Estimates, from a fitted model

For each compound: ML-estimated band gap [eV]; ML-estimated hardness [GPa]; ML-estimated thermal conductivity k [W/m·K]; ML-estimated CTE [10⁻⁶ K⁻¹]; ML-estimated Debye temperature Θ_D [K]
SrNd₆Fe₄Se₂O₁₃, 1.3 6.5 2.31 10.1 368
Co₀.₉₅Mn₀.₀₅I₂, 3.4 1.22 1.63 22.7 126
Li₂Al₂GeO₆, 6.5 8.5 5.7 8.4 656
Cs₂AgBi₀.₅Gd₀.₅Br₆, 2.5 0.81 0.268 26.4 135
NaGeAs, 0.9 2.90 2.78 19.4 282
YbAl₃Cd₄O₁₀, 3.5 9.1 3.81 6.2 431
EuGd₂Se₄, 1.6 2.23 1.20 12.0 218
Cd₂P₂.₃As₀.₇Cl, 1.8 2.99 1.56 11.7 237
Be₂SbN₃, 3.1 13.9 23.7 5.9 724
Fe₆SiSb₆S₉O₈, 1.4 2.43 1.72 11.0 267
Ni(BrO₃)₂, 3.9 3.18 2.98 28.9 288
Sb₅ClO₇, 3.1 2.24 1.42 15.5 239
DyIn₂.₉₅Ga₀.₀₅S₆, 1.3 2.72 1.10 12.5 270
SrLi₃MnC₃, 1.1 5.0 5.6 15.7 427
As0.07P0.93, 0.45 3.96 9.1 10.1 305
SnAlCoO₄, 2.8 10.3 3.67 8.3 508
Nb₂GeSe₄, 0.53 3.32 1.81 11.6 257
PdCl₄, 1.4 1.22 3.26 26.4 166
Nb3K0.75Li0.25O8, 3.6 6.3 2.00 7.6 407
YP₀.₃V₀.₇O₄, 3.7 7.0 6.7 5.3 491
NiSb₄O₁₁, 2.9 10.5 16.3 6.6 536
Ca₂HfSnO₆, 4.6 8.9 3.79 8.2 515
Tm₄Fe(SbS₅)₂, 1.0 2.84 1.02 10.7 258
Ba₀.₇Cd₀.₃Ag₂SiSe₄, 1.9 1.69 0.327 12.8 179
Mn₀.₉Zr₀.₁O₂, 1.3 12.5 8.4 7.0 636
CuIn₀.₈₇Al₀.₁₃Se₂, 1.1 2.34 3.03 8.5 226
Ge₂.₈₅Si₀.₁₅Bi₃O₁₀.₅, 3.7 5.4 1.60 6.6 315
BaCo(CrO₄)₂, 1.4 4.51 2.15 12.7 325
Sc0.96Yb0.04TlTe2, 0.62 1.50 0.91 17.5 171
Ba0.97Mg0.03CaGaF7, 8.5 2.71 1.59 18.1 340
CaLu₄BiIO₈, 3.1 6.1 1.31 11.6 290
Ba₄GaSbO₈, 3.7 6.0 1.40 13.1 334